Estimates, from a fitted model

For each compound: ML-estimated fundamental gap [eV]; ML-estimated melting point [K]; ML-estimated room-temperature thermal conductivity [W/m·K]; ML-estimated energy of formation [eV/at.]
HgCd4S5 (I-4): 1.8 1444 2.37 -0.66
Cu$_{0.59}$Ga$_{0.575}$Sn$_{0.4032}$Si$_{0.0168}$S$_{2}$: 1.7 1145 1.86 -0.66
Mo$_{0.98}$Ge$_{0.02}$O$_{3}$ (Pnma, orthorhombic): 2.9 1059 6.0 -1.93
CdGa2SiAs4: 1.5 1207 4.93 -0.30
Cu$_{0.004}$Ag$_{0.006}$Bi$_{2}$Se$_{2}$S: 0.45 965 0.86 -0.31
Cr3V2In2Te10: 0.10 1090 1.08 -0.41
NaSn2AgSe4: 1.1 934 0.56 -0.54
NiC$_{4}$H$_{7}$NBrO: 3.2 519 1.56 -0.28
Si$_{0.97}$Ge$_{0.03}$C: 2.8 2706 177 -0.35
EuYO$_{3}$: 3.9 2487 4.54 -3.73
BH$_{2}$I$_{2}$N (Pnma, orthorhombic): 3.7 516 1.47 -0.57
TbYbV3SbO12: 2.6 1858 3.14 -2.83
YbFeSi2Se7: 1.2 1180 1.43 -0.84
K$_{2}$AgPS$_{4}$: 2.8 894 0.65 -0.86
CdSiAg2S4: 2.7 1206 0.56 -0.57
NaTi2Al3.5In1.5O12: 3.7 1736 2.89 -2.99
EuSiAgS$_{4}$: 1.9 1210 1.11 -1.19
Rb$_{2}$AgIBr$_{2}$: 3.3 730 0.352 -1.43
In$_{1.88}$Sn$_{0.12}$O$_{3}$: 3.7 1944 6.5 -1.89
K$_{2}$Dy$_{2}$Si$_{3}$O$_{10}$: 6.4 1692 2.35 -3.29
Ba2.67La0.37Sn0.63Bi2.33Se8: 0.8 1283 0.389 -1.23
Tl$_{2}$CuSbS$_{3}$: 1.3 741 0.479 -0.35
CuGeAsS: 1.2 1041 4.55 -0.25
SrScZr4N7: 2.1 2423 3.94 -1.80
K$_{0.04}$Rb$_{0.96}$P: 1.3 884 0.91 -0.50
MgAg$_{2}$SiS$_{4}$: 3.3 1221 0.52 -0.81
BBr$_{3}$F$_{10}$O$_{4}$: 4.5 288 0.95 -1.20
Sm$_{2}$TeO$_{6}$: 4.0 2190 3.14 -2.82
GeSe$_{2}$Sr$_{2}$Te$_{2}$ (P2$_{1}$/m, monoclinic): 1.3 1281 0.80 -1.30
La$_{2}$GaN$_{3}$ (C2/c, monoclinic): 2.3 1760 3.37 -1.29
Li$_{2}$Zr$_{3}$O$_{7}$: 5.3 2051 3.87 -3.42
Ag$_{2}$Sn$_{0.97}$Si$_{0.03}$Se$_{3}$: 0.8 904 0.308 -0.26